Machine-learning estimates, not calculations

Compound	Method	Remark	Result
SnSe(100) (Pnma)/La2O2Se(01-11) stack	surrogate r²SCAN+rVV10	-	work of interfacial separation 0.49 J/m²
BaAg5(10-10)/SrPd2(100) stack	surrogate r²SCAN+rVV10	-	work of interfacial separation 2.09 J/m²
YF3(111) (β-YF3 type) covered by Sb(0001)	surrogate r²SCAN+rVV10	this method failed a lab check: a work of adhesion's change between two substrates	work of separation (WoS) 0.28 J/m²
Dy(10-11)/tetragonal HfO2(101) stack	surrogate r²SCAN+rVV10	this method failed a lab check: work of separation	work of interfacial separation 2.18 J/m²
ZrSi(010)/RhSi(110) stack	surrogate r²SCAN+rVV10	-	work of interfacial separation 2.52 J/m²
Pt6Si5(001)/Ar(100) stack	surrogate r²SCAN+rVV10	this method failed a lab check: work of separation	work of interfacial separation 0.21 J/m²
BiF3(010)/hexagonal GaN(10-10) stack	surrogate r²SCAN+rVV10	-	work of interfacial separation 1.14 J/m²
TiSe2(0001)/Ti3InN(111) stack	surrogate r²SCAN+rVV10	-	work of interfacial separation 1.88 J/m²
Immm Nb3B4(001) on R-3m RbHoSe2(10-11)	surrogate r²SCAN+rVV10	this method failed a lab check: work of separation	work of interfacial separation 1.27 J/m²
Zn2SnO4(101) [spinel (111)]/6H SiC(0001)B stack	surrogate r²SCAN+rVV10	-	work of interfacial separation 3.12 J/m²
Cu(110)/MnIr(101) stack	surrogate r²SCAN+rVV10	-	work of interfacial separation 3.31 J/m²
Co2Al9(101)/HgPo(110) stack	surrogate r²SCAN+rVV10	-	work of interfacial separation 1.88 J/m²
I4/mcm Zr2Si(211) on Pm-3m LaSn3(110)	surrogate r²SCAN+rVV10	-	work of interfacial separation 2.28 J/m²
RbLaSe2(0001)/InAs(111)A stack	surrogate r²SCAN+rVV10	-	work of interfacial separation 0.23 J/m²
InNbO4(010)/BeO(0001)A stack	surrogate r²SCAN+rVV10	-	work of interfacial separation 1.34 J/m²
ScAl3(110)/LaPt2(110) stack	surrogate r²SCAN+rVV10	-	work of interfacial separation 3.7 J/m²
V3B4(110)/PtSb(10-11) stack	surrogate r²SCAN+rVV10	-	work of interfacial separation 3.26 J/m²
TaO2(101)/ScPt3(111) stack	surrogate r²SCAN+rVV10	-	work of interfacial separation 3.41 J/m²
Fm-3m HgPo(100) on P3121 Te(10-10)	surrogate r²SCAN+rVV10	this method failed a lab check: work of separation	work of interfacial separation 0.35 J/m²
F-43m CdS(100) on P4/nmm PbClF(001)	surrogate r²SCAN+rVV10	-	work of interfacial separation 0.51 J/m²
PtSb(10-10)/Hf2Si(211) stack	surrogate r²SCAN+rVV10	-	work of interfacial separation 2.53 J/m²
V8N(110)/LaP(100) stack	surrogate r²SCAN+rVV10	this method failed a lab check: work of separation	work of interfacial separation 2.8 J/m²
1T'-MoTe2(001)/Ba2ZnN2(101) stack	surrogate r²SCAN+rVV10	this method failed a lab check: work of separation	work of interfacial separation 0.5 J/m²
Fm-3m ScB12(111) on Pm-3m PrHg(111)	surrogate r²SCAN+rVV10	-	work of interfacial separation 3.42 J/m²
PdCu3(100)/MnPd(110) stack	surrogate r²SCAN+rVV10	-	work of interfacial separation 3.19 J/m²
Fd-3m TiW(111) [bcc (111)] on Fm-3m CaF2(110)	surrogate r²SCAN+rVV10	this method failed a lab check: work of separation	work of interfacial separation 1.33 J/m²
CoSn2(101)/CuAu(101) stack	surrogate r²SCAN+rVV10	-	work of interfacial separation 1.97 J/m²
TaO2(100)/PtGe2(110) stack	surrogate r²SCAN+rVV10	-	work of interfacial separation 0.45 J/m²
Fe3Al2Si4(010)/Ni2Si(001) stack	surrogate r²SCAN+rVV10	-	work of interfacial separation 3.94 J/m²
NbSb2(001)/Ag(110) stack	surrogate r²SCAN+rVV10	-	work of interfacial separation 1.89 J/m²
La3TaO7(100)/NdB3O6(10-1) stack	surrogate r²SCAN+rVV10	-	work of interfacial separation 1.04 J/m²
YPt3(100)/CdGeAs2(100) stack	surrogate r²SCAN+rVV10	this method failed a lab check: work of separation	work of interfacial separation 2.83 J/m²